Machine-learning estimates, not calculations

Crystal, Symmetry, System, Functional, Remark, Result
HfO2, Pca21, Na on Hf's site next to Si on Hf's site, estimated hybrid DFT (HSE06), -, complex binding energy for (Na_{Hf}–Si_{Hf})× formed from Na_{Hf}× + Si_{Hf}× (positive means attraction) 1.49 eV
ordered Hf0.5Zr0.5O2, #7, "arsenic-indium pair (As_{Hf}–In_{Zr}), an ordered alloy", ML-estimated hybrid DFT (HSE06), shallow levels aren't counted, (+/0) donor level above the valence band 0.59 eV
3C-carborundum, #216, aluminum-potassium pair (Al_{Si}–K_{i}), ML-hybrid DFT (HSE06), -, complex binding energy for (Al_{Si}–K_{i})× formed from Al_{Si}′ + K_{i}• (positive means attraction) 0.68 eV
wurtzite ZnO, P63mc, Ag on Zn's site next to a vacancy of O, ML-estimated hybrid DFT (HSE06), shallow levels aren't counted, (+/−) transition level above the valence band 2.01 eV